ML estimates (not first-principles results).

amorphous Zr53Al20Mg14Nb13 oxide was studied in ML-r2SCAN meta-GGA (remark: a learned potential made the glass), where its DC dielectric constant equals 19.5.

amorphous 70.8Al$_2$O$_3$·10.4Ta$_2$O$_5$·7.5La$_2$O$_3$·11.3HfO$_2$ was studied in ML-r2SCAN meta-GGA (remark: a learned potential made the glass), where its DC dielectric constant equals 11.9.